Q: What does ML-r²SCAN give for CaY4Ge3O13 (space group No. 173)?
A: The average electron effective mass is 0.50 m_e.

Q: What does ML-r2SCAN+rVV10 give for a marcasite-type CuSe2 (001)/orthorhombic Ge2ON2 (100) stack (remark: this method failed a lab check)?
A: The separation work is 1.58 J m⁻².